At the ML model of the study of a defect (r2SCAN, against HSE06's band edges) level, interstitial C in GeO2 in Pbca (remark: further charges may be stable) shows an E_form (mid-gap Fermi level, growth conditions favoring the defect) of 2.9 eV.
According to ML-r2SCAN with HSE06 band edges, N on Se's site in Ba2B4Se13 in P21/c (in the growth that favours it most) (remark: further charges may be stable) has a defect formation energy E^f for a mid-gap Fermi level of 2.7 eV.
At the ML-r2SCAN with HSE06 band edges level, V_Nb in KNbN2 in Pbca (in the growth that favours it most) (remark: further charges may be stable) shows a defect formation energy E^f for a mid-gap Fermi level of 4.5 eV.
At the ML-r2SCAN+rVV10 with HSE06 band edges level, O_Sb in InSbSe in Pm (in the growth that favours it most) (remark: further charges may be stable) shows a defect formation energy E^f for a mid-gap Fermi level of 1.9 eV.
At the ML-r2SCAN+rVV10 with HSE06 band edges level, Zr_La in LaMg3Bi3 in R-3 (in the growth that favours it most) (remark: further charges may be stable) shows a defect formation energy E^f for a mid-gap Fermi level of 1.2 eV.
At the ML model of the study of a defect (r2SCAN, against HSE06's band edges) level, H_i in ordered Sn0.75Ge0.25O2 in Immm (remark: further charges may be stable) shows an E_form (mid-gap Fermi level, growth conditions favoring the defect) of -0.5 eV.
According to ML-r2SCAN with HSE06 band edges, antisite Zn on the Cs sublattice in ABW-type CsZnPO4 in P21/c (in the growth limit that most favours this defect) (remark: further charges may be stable) has a defect formation energy E^f for a mid-gap Fermi level of 1.5 eV.
According to ML-r2SCAN with HSE06 band edges, O_i in C6H7ClO3 in Pnma (in the growth that favours it most) (remark: further charges may be stable) has a defect formation energy E^f for a mid-gap Fermi level of 1.8 eV.
According to ML-r2SCAN+rVV10 with HSE06 band edges, P_As in Ba2SrAs4 in Fdd2 (in the growth that favours it most) (remark: further charges may be stable) has a defect formation energy E^f for a mid-gap Fermi level of 0.1 eV.
According to ML-r2SCAN with HSE06 band edges, V_Pd in PdGa2S4 in P2/c (in the growth that favours it most) (remark: further charges may be stable) has a defect formation energy E^f for a mid-gap Fermi level of 1.1 eV.
At the ML model of the study of a defect (r2SCAN, against HSE06's band edges) level, Ga_i in Cs2Bi4Se7 in P21/m (remark: further charges may be stable) shows an E_form (mid-gap Fermi level, growth conditions favoring the defect) of 0.7 eV.
At the ML-r2SCAN+rVV10 with HSE06 band edges level, Bi_i in anti-K2NiF4-type Ca4Bi2O (in the growth that favours it most) (remark: further charges may be stable) shows a defect formation energy E^f for a mid-gap Fermi level of 2.6 eV.